Estimates only: a machine-learned model predicted what each named method would give, and no value below is a calculation or measurement. Some random noise has been added.

We report the ML-estimated r²SCAN interfacial segregation energy for one vanadium atom in an interstitial position at the buried interface of dihafnium silicide-covered germanium(001) (remark: an idealized interface) as -2.9 eV.
Result for one Al atom in place of a host Si atom where vanadium disilicide (CrSi2 type) meets silicon(110) (remark: an idealized interface), ML-estimated r²SCAN level, interfacial segregation energy: -1.2 eV.
For the interfacial dopant segregation energy for As at a site normally held by Si at the LaZn/silicon(001) interface (remark: an idealized interface), the ML-estimated r²SCAN value is about -1.14 eV.
ML-estimated r²SCAN best-site segregation energy (interface minus semiconductor interior) for interstitial Zr at the interface that germanium(111) forms with Ir2Si (remark: an idealized interface): about -3.4 eV.
[ML-estimated r²SCAN] The minimum segregation energy (interface minus semiconductor interior, at the most favourable site) for substitutional N on the Si site at the interface of SiGe(001) with an overlayer of nickel antimonide (remark: an idealized interface) is -1.3 eV.
For substitutional C on the Ge site at the germanium(001) face beneath a layer of Y5Si3 (Mn5Si3 type) (remark: an idealized interface), the bulk-to-interface segregation energy at the ML-estimated r²SCAN level of theory is about -1.3 eV.
The ML-estimated r²SCAN number for the dopant segregation energy (best interface site relative to the semiconductor interior, negative if the interface is preferred) of the trivanadium silicide/germanium(001) heterointerface hosting an extra Cl atom between lattice sites (remark: an idealized interface) is about -3.4 eV.
At the ML-estimated r²SCAN level, the interface segregation energy for Te occupying one Si site at the interface between a-Al0.6Si0.4O1.7 and silicon(001) (remark: an idealized interface; a learned potential made the glass) is about -1.10 eV.
In the case of Se occupying one Si site at the buried interface of RhGa (relaxed from COD 1540930)-covered silicon(111) (remark: an idealized interface), the interfacial segregation energy from ML-estimated r²SCAN is about -1.5 eV.
Q: What is the ML-estimated r²SCAN segregation energy (dopant energy at the best interface site minus that inside the semiconductor) for Be occupying one Si site in the interfacial region of erbium monosilicide (CrB type)/silicon(110) (remark: an idealized interface)? A: about -1.7 eV.
Next is one Cu atom in an interstitial position where zirconium nitride (rock salt) meets germanium(001) (remark: an idealized interface), where ML-estimated r²SCAN puts the interfacial dopant segregation energy at -1.6 eV.
The ML-estimated r²SCAN prediction for the bulk-to-interface transfer energy (dopant energy at the best interface site minus that in the semiconductor) of Se on a host lattice site at the silicon(001) face beneath a layer of a-Al0.6Nd0.4O1.5 (remark: an idealized interface; a learned potential made the glass) is about -0.4 eV.
Based on ML-estimated r²SCAN, the segregation energy per dopant atom for substitutional S at the interface that silicon(111) forms with Ti5Sn3 (relaxed from COD 1541129) (remark: an idealized interface) is estimated at -1.9 eV.
If you need the bulk-to-interface transfer energy (dopant energy at the best interface site minus that in the semiconductor) for the Li_i defect at the interface between a-Hf0.6Mg0.4O1.6 and silicon(001) (remark: an idealized interface; a learned potential made the glass), ML-estimated r²SCAN gives -1.9 eV.
